Surrogate-model predictions

Task: estimate the ML-estimated HSE06 result for In at a Ga site paired with a N vacancy in wurtzite GaN [P63mc].
Answer: binding energy (positive if they attract) (Fermi level at the conduction band's bottom) 0.75 eV

Task: estimate the ML-estimated HSE06 result for the Cd_Hf substitutional defect next to Sr occupying one Hf site in monoclinic HfO2 (remark: shallow levels aren't counted).
Answer: -2/-4 thermodynamic level (from VBM) 2.13 eV

Q: What does surrogate HSE06 give for Li on Al's site next to interstitial C in alpha-Al2O3 (remark: shallow levels aren't counted)?
A: The E(0/-1) − E_VBM is 3.66 eV.

Q: What does ML-HSE06 give for Mg on Ga's site next to interstitial Cr in zinc-blende GaAs?
A: The binding energy associated with Mg_Ga(-1) + Cr_i(0) → Mg_Ga–Cr_i(-1) is 0.2 eV.

Task: estimate the surrogate HSE06 result for Mg on Ti's site next to Nb on Ti's site in rutile TiO2 [P42/mnm] (remark: shallow levels aren't counted).
Answer: +1/-1 ionization level above the VBM 0.41 eV

Task: estimate the ML-HSE06 result for the nearest-neighbour configuration of the Mg-on-Zr substitution and the O interstitial in monoclinic ZrO2 [P21/c].
Answer: binding energy (positive if they attract) (Fermi level at mid-gap) 0.22 eV

Q: What does ML-r2SCAN give for Ar(i), q = 0 in Y2O3 (bixbyite)?
A: The migration barrier is 1.26 eV.

Task: estimate the ML-HSE06 result for Li on Al's site next to interstitial N in wurtzite AlN [P63mc] (remark: shallow levels aren't counted).
Answer: thermodynamic charge transition level (+3/+2) from the valence band 0.12 eV